Machine-learning estimates, not calculations

[surrogate r²SCAN+rVV10] Au(001) on Sn-ended SrSnO3(010) (orthorhombic perovskite structure) (remark: this method failed a lab check: a work of adhesion's change between two substrates): ideal work of separation = 1.16 J m⁻²
[surrogate r²SCAN+rVV10] P4/mmm TaRu(101) on Pm-3m ZrIr3(110): ideal work of separation = 5.42 J m⁻²
[surrogate r²SCAN+rVV10] tetragonal Ba2Nb5O9 (001)/tetragonal Ca4As2O (001) junction (remark: this method failed a lab check: work of separation): ideal work of separation = 0.93 J m⁻²
[surrogate r²SCAN+rVV10] P63/mmc NbSe2(0001) on P63/mmc Zr3Al3C5(0001): ideal work of separation = 2.53 J m⁻²
[surrogate r²SCAN+rVV10] Pt (001)/TiAl-ended Ti3AlN (001) stack (remark: this method has passed no lab check, and failed one on pairs that react): ideal work of separation = 5.35 J m⁻²
[surrogate r²SCAN+rVV10] orthorhombic RuB2 (110)/orthorhombic KCuO2 (110) junction (remark: this method failed a lab check: work of separation): ideal work of separation = 1.2 J m⁻²
[surrogate r²SCAN+rVV10] Cu3Au-type PaIr3 (111)/rhombohedral B6P (0001) junction (remark: this method failed a lab check: work of separation): ideal work of separation = 4.27 J m⁻²
[surrogate r²SCAN+rVV10] tetragonal MnIr (112)/perovskite YScO3 (100) junction (remark: this method failed a lab check: work of separation): ideal work of separation = 2.09 J m⁻²